ML-HSE06 with spin–orbit coupling gives gallium antimonide/Al₀.₆₂₅Ga₀.₃₇₅As₀.₃₇₅Sb₀.₆₂₅, coherently strained to (001)-oriented Al₀.₁₂₅Ga₀.₈₇₅Sb (remark: this method failed a lab check) an electron barrier from the first layer into the second of 0.23 eV. ML-r2SCAN predicts that an isolated Sr impurity in Cr (chromium metal) (Im3̄m, #229) has a heat of solution from its element of 5.48 eV. ML-r2SCAN predicts that Zn₂Mg₉Ca (I4₁/amd, #141) has an energy of formation of -0.06 eV per atom. ML-r2SCAN+rVV10 predicts that the iridium(111)–1L phosphorene interface has a unrelaxed work of separation of 3.42 J/m². ML-r2SCAN predicts that CrAl₈Mn₆AmSi₆ (C2, #5) has a bulk modulus of 111 GPa. ML-r2SCAN predicts that the crystalline Mo₃HfN₄/a-ZrO₂ interface (remark: a learned potential made the glass) has a unrelaxed work of separation of 2.50 J/m². ML-r2SCAN+rVV10 predicts that amorphous tantalum tungsten zirconium lanthanum oxide (W/(Ta+W+Zr+La) = 0.27, Zr/(Ta+W+Zr+La) = 0.25, La/(Ta+W+Zr+La) = 0.18) (remark: a learned potential made the glass) has a formation energy of -3.05 eV/atom. ML-r2SCAN+rVV10 with HSE06 band edges predicts that a F atom occupying a S lattice site (F_S) in Sr₂SiS₂Se₂ (P2₁/m, #11) (remark: further charges may be stable) has a transition level above valence band (0/-1) of 2.21 eV. ML-r2SCAN+rVV10 predicts that the arsenic(011̄2)–1L phosphorene interface has a unrelaxed work of separation of 0.39 J/m². ML-r2SCAN+rVV10 predicts that ordered Ta₁.₅Nb₁.₅Rh₃Se₂O₁₀ (001) (Pna2₁, #33) has a surface energy of 1.10 J/m². ML-r2SCAN gives ErMgSn (I4/mmm) a resistivity at 300 K of 24.4 μΩ cm. ML-HSE06 with spin–orbit coupling gives germanium/AlAs₀.₅₆₂₅Sb₀.₄₃₇₅, coherently strained to (110)-oriented Ge (remark: this method failed a lab check) a hole barrier from the first layer into the second of 0.51 eV. ML-r2SCAN+rVV10 gives amorphous zinc tin gallium oxide (Sn/(Zn+Sn+Ga) = 0.25, Ga/(Zn+Sn+Ga) = 0.1) (remark: a learned potential made the glass) a formation energy of -1.67 eV/atom. ML-r2SCAN+rVV10 with HSE06 band edges gives a copper(001) coating on TiO2-terminated cubic perovskite-structured barium titanate (001) an electron barrier of -0.03 eV. ML-r2SCAN+rVV10 gives a neutral Pu vacancy (V_Pu) in Pu₂Se₅ (P1, #1) (Pu-rich) a defect formation energy of 5.78 eV. ML-r2SCAN and HSE06 gives TlLuBeF6 (P21/m) a static permittivity of 11.8.